CdMgSnSe4 (Fdd2, No. 43) | ML-r2SCAN+rVV10 | effective mass of electrons 0.21 m₀
Cu2WO4(SeO3) (P21/c) | ML-r2SCAN+rVV10 | effective mass of electrons 12 m₀
TiP4O12 (I4/m, No. 87) | ML-r2SCAN+U | effective mass of electrons 9 m₀
KC2N2Br (C2/m, No. 12) | ML-r2SCAN+rVV10 | effective mass of electrons 1.8 m₀
Na2Cd3Cu3Si16As21 (P21, No. 4) | ML-r2SCAN+rVV10 | effective mass of electrons 0.4 m₀
Sr2LaScTe5 (Cmc21, No. 36) | ML-r2SCAN+rVV10 | effective mass of electrons 0.6 m₀
K3ZnF8 (Cm, No. 8) | ML-r2SCAN meta-GGA | effective mass of electrons 13 m₀
Ba4Cu2Si2Sn2Te9 (Pbam, No. 55) | ML-r2SCAN+rVV10 | effective mass of electrons 0.5 m₀
P8Se3S9 (P213, No. 198) | ML-HSE06 with spin-orbit coupling where it matters, over all directions | effective mass of electrons 5 m₀
CuMn2O8 (P-1, No. 2) | ML-r2SCAN+rVV10 | effective mass of electrons 8 m₀
Sr2Li5Ca3P5 (P-1, No. 2) | ML-r2SCAN meta-GGA | effective mass of electrons 0.7 m₀
CoCr2(PO4)3 (R-3c) | ML-r2SCAN+U | effective mass of electrons 11 m₀
LiZrIrSn (F-43m, No. 216) | ML-r2SCAN meta-GGA | effective mass of electrons 1.5 m₀
Li14Co9O14F12 (P1, No. 1) | ML-r2SCAN+U+rVV10 | effective mass of electrons 10 m₀
KGaSnSe4 (I-4, No. 82) | ML-r2SCAN+rVV10 | effective mass of electrons 0.5 m₀
Sr2MgWO6 (Fm-3m, No. 225) | ML-HSE06 with spin-orbit coupling where it matters, over all directions | effective mass of electrons 1.1 m₀